Output of a DFT surrogate for materials that may not exist

Fe2GeLa4Si8(102) surface (space group Pmm2, no. 25) by ML-RPBE -> RPBE-calculated chlorine adsorption energy ΔE_Cl* -1.82 eV
titanium diboride(10-11) surface (space group P6/mmm, no. 191) by ML-RPBE -> RPBE-calculated adsorption energy E_ads for OOH 2.15 eV